None of the values below was calculated or measured; each is a machine-learned estimate of what the named method would yield. Some random noise has been added.

Property: binding energy Eb (positive means attraction) for neutral defects; system: a defect pair of Ba on the Si site and Cu on the Si site in zinc-blende SiGe (F-43m, No. 216, ordered alloy phase); estimated HSE06 value: 1.3 eV.
Entry for a Li interstitial defect neighboring Te substituting for O in rutile TiO₂: estimated HSE06 E_bind (positive = bound) for neutral pair from neutral constituents = -0.51 eV.
Property: Eb (neutral defects, positive if bound); system: a complex of interstitial titanium and substitutional calcium on the zinc site (Tiᵢ–Ca_Zn) in cubic zinc selenide; estimated HSE06 value: 0.9 eV.
For Mg on Ga's site next to Re on Ga's site in CuAu-I ordered InGaAs2 (P-4m2, an ordered alloy), the binding energy for neutral defects (> 0 is attractive) at the estimated HSE06 level of theory is about 0.8 eV.
